According to ML-r2SCAN, Sr3MgPtO6 in R-3c (at 300 K) has a κ_lat (grain size 100 nm) of 3.8 W/m-K.
According to ML-r2SCAN, MgCd2Te3 in Imm2 (T = 300 K) has a κ_lat (grain size 100 nm) of 2.0 W/m-K.
According to ML-r2SCAN, RaCu2O2 in I41/amd (T = 300 K) has a κ_lat (grain size 100 nm) of 1.9 W/m-K.
According to ML-r²SCAN+rVV10, Rb2Sn2Se3S2 in I-43m (T = 300 K) has a κ_lat (grain size 100 nm) of 0.40 W/m-K.
At the ML-r2SCAN level, AlIn2Ga3S8 in P2/m (T = 300 K) shows a κ_lat (grain size 100 nm) of 1.6 W/m-K.
According to ML-r²SCAN+rVV10, Cd3ZnSe4 in I-42m (T = 300 K) has a κ_lat (grain size 100 nm) of 2.3 W/m-K.
At the ML-r²SCAN+rVV10 level, Fr2Pd3S4 in Fmmm (T = 300 K) shows a κ_lat (grain size 100 nm) of 2.3 W/m-K.
According to ML-r2SCAN, tungsten dioxydifluoride in Cmcm (T = 300 K) has a κ_lat (grain size 100 nm) of 5 W/m-K.
According to ML-r2SCAN, Ba2Sr2HfTiO8 in P-1 (T = 300 K) has a κ_lat (grain size 100 nm) of 2.0 W/m-K.
According to ML-r2SCAN, aluminum orthovanadate in I-43d (T = 300 K) has a κ_lat (grain size 100 nm) of 2.2 W/m-K.
At the ML-r2SCAN level, Sr5(AsO4)3Br in P63/m (T = 300 K) shows a κ_lat (grain size 100 nm) of 0.9 W/m-K.
At the ML-r²SCAN+U level, Ni3CoAl8O16 in P-4m2 (at 300 K) shows a κ_lat (grain size 100 nm) of 12 W/m-K.